Estimates, from a fitted model

# ML-estimated refractive index; ML-estimated temperature of fusion [K]; ML-estimated highest phonon frequency [cm⁻¹]
GaAs$_{0.98}$N$_{0.02}$ = 3.42 1412 338
Rb$_3$NaTe$_2$O$_8$ = 1.65 1175 799
K$_2$V$_4$HgO$_{12}$ = 1.93 1018 1005
Pr$_2$(WSe$_4$)$_3$ = 3.33 1221 312
Al$_6$PbPt$_2$O$_{13}$ = 2.11 1749 855
Mn2SnO4.09F1.6H0.4 = 1.98 1326 1276
In$_2$GaF$_9$ = 1.46 1234 632
TbLaO$_3$ = 2.08 2519 592
TiSbO$_4$F = 1.99 1442 953
KBaP3O9 = 1.56 1204 1216
I$_3$SF = 2.51 350 530
Li3TeI = 2.13 1070 313
CaK2O4Sn = 1.81 1856 548
CaH4NCl3 = 1.63 611 2277
LiSiPO = 2.31 1447 790
Pb$_2$SeO$_5$ = 2.04 1157 858
MnO$_5$Pb$_4$ [I4/m] = 2.53 1146 524
CaO$_3$Os = 2.75 1909 675
Sr$_3$Fe$_2$Si$_3$O$_{12}$ = 1.85 1758 966
Si$_3$Te$_7$Ge$_2$ = 3.76 726 471
Sm$_3$Cr$_5$O$_{12}$ = 2.20 2495 709
Cs$_3$SbO$_8$ [I$\bar{4}$2m] = 1.62 901 827
Ba2CuGe2O6Br2 = 1.79 1395 903
K$_{0.04}$Cs$_{0.96}$Cl = 1.62 895 117
CsNiCl$_{2.85}$I$_{0.15}$ = 1.75 1003 331
CaFCl0.79Br0.21 = 1.67 1167 374
Ag2MoO2F4 = 1.84 637 935
Mg$_4$Nb$_2$S$_9$ = 2.68 1482 446
Cs$_3$AsS$_4$ (cesium tetrathioarsenate) = 1.89 933 444
Tb$_2$V$_2$Si$_3$Ru$_3$O$_{20}$ = 2.12 1527 1036
Rb$_2$Mn$_2$W$_3$O$_{12}$ = 1.82 1252 981
Na$_2$H$_2$SeO$_5$ = 1.50 661 2226